Estimates, from a fitted model

For each compound: ML-estimated bulk modulus [GPa]; ML-estimated Debye temperature θ_D [K]; ML-estimated formation enthalpy per atom [eV/atom]; ML-estimated volume per atom [Å^3]; ML-estimated Knoop hardness [GPa]
Mg4Ga2N 72 455 -0.42 16.5 5.6
Sc5S7 68 420 -2.2 21 4.44
LaMn2 55 215 -0.03 20 3.25
AsFSrZn 62 323 -2.0 19.3 3.64
Pr2ZnAl2O7 166 522 -3.4 11.4 11.7
Ge5SeS4 38.0 260 -0.34 21 1.49
SiGeW3C3 250 406 -0.04 12.0 11.4
CdSrAsF 58 280 -2.0 21 2.96
Ge3As2 49.7 298 -0.05 21 3.23
AlInO3 210 605 -2.7 10.7 12.3
Se0.97Ag0.03 15.4 153 0.04 28 0.59
Al0.04Ga0.96N 201 633 -0.76 11.5 16.0
cubic Ce0.91Fe3.68Ni0.32Sb11.97 (Im-3) 89 293 -0.23 22 4.43
tetragonal Si2AgSm (P4/nmm) 95 384 -0.53 19.2 4.87
P5Ru4 205 538 -0.60 14.0 11.3
In4Se6S18 16.0 184 -0.25 25 1.01